HfRu(110) contact to BAs(110); ML-r²SCAN+rVV10 with HSE06 band edges (remark: this method failed a lab check); electron Schottky barrier 1.2 eV
WC(10$\bar{1}$0) contact to InF$_3$(10$\bar{1}$1); ML-r²SCAN+rVV10 with HSE06 band edges (remark: this method failed a lab check); electron Schottky barrier 1.6 eV
Fm-3m Al(110) on I41/amd YVO4(100); ML-r²SCAN+rVV10 with HSE06 band edges (remark: this method failed a lab check); electron Schottky barrier 0.3 eV
TiGa$_3$(112) contact to SrCuAs(0001); ML-r²SCAN+rVV10 with HSE06 band edges (remark: this method failed a lab check); electron Schottky barrier 0.8 eV